{"formula": "glassy Ge16S16Se49Te19", "xc": "ML-r2SCAN+D3", "remark": "a learned potential made the glass", "energy of formation (E_form) [eV/atom]": -0.06}
{"formula": "amorphous Ge32Ga6Sb62", "xc": "ML-r2SCAN+D3", "remark": "a learned potential made the glass", "energy of formation (E_form) [eV/atom]": -0.03}
{"formula": "glassy Si13Se62Te25", "xc": "ML-r2SCAN+D3", "remark": "a learned potential made the glass", "energy of formation (E_form) [eV/atom]": -0.09}
{"formula": "glassy As33Si10Sb7Se50", "xc": "ML-r2SCAN+D3", "remark": "a learned potential made the glass", "energy of formation (E_form) [eV/atom]": -0.12}
{"formula": "amorphous Al61Sc26Sb13 oxide", "xc": "ML-r²SCAN", "remark": "a learned potential made the glass", "energy of formation (E_form) [eV/atom]": -3.05}
{"formula": "glassy 48.4Al2O3–43.8SiO2–7.8Sc2O3 (mol%)", "xc": "ML-r²SCAN", "remark": "a learned potential made the glass", "energy of formation (E_form) [eV/atom]": -3.12}
{"formula": "amorphous Si91La5Ti4 oxide", "xc": "ML-r²SCAN", "remark": "a learned potential made the glass", "energy of formation (E_form) [eV/atom]": -2.97}
{"formula": "amorphous Mg43Al33Ge24 oxide", "xc": "ML-r²SCAN", "remark": "a learned potential made the glass", "energy of formation (E_form) [eV/atom]": -2.75}
{"formula": "amorphous As42Sb15Ge7Te26Se10", "xc": "ML-r2SCAN+D3", "remark": "a learned potential made the glass", "energy of formation (E_form) [eV/atom]": 0.06}
{"formula": "glassy 50.3SiO2–31.4SrO–13.6MgO–4.7La2O3 (mol%)", "xc": "ML-r²SCAN", "remark": "a learned potential made the glass", "energy of formation (E_form) [eV/atom]": -3.17}
{"formula": "glassy Ge33Si13Te54", "xc": "ML-r2SCAN+D3", "remark": "a learned potential made the glass", "energy of formation (E_form) [eV/atom]": 0.06}
{"formula": "glassy Ge58Sb7S21Te14", "xc": "ML-r2SCAN+D3", "remark": "a learned potential made the glass", "energy of formation (E_form) [eV/atom]": -0.02}
{"formula": "glassy 23.5Al2O3–43.2MgO–25.9SiO2–7.4TiO2 (mol%)", "xc": "ML-r²SCAN", "remark": "a learned potential made the glass", "energy of formation (E_form) [eV/atom]": -3.02}
{"formula": "glassy 26.6La2O3–39.2MgO–34.2SiO2 (mol%)", "xc": "ML-r²SCAN", "remark": "a learned potential made the glass", "energy of formation (E_form) [eV/atom]": -3.30}
{"formula": "glassy 57SiO2–43TiO2 (mol%)", "xc": "ML-r²SCAN", "remark": "a learned potential made the glass", "energy of formation (E_form) [eV/atom]": -2.94}
{"formula": "glassy 46.3GeO2–13La2O3–21.5TiO2–19.2MgO (mol%)", "xc": "ML-r²SCAN", "remark": "a learned potential made the glass", "energy of formation (E_form) [eV/atom]": -2.81}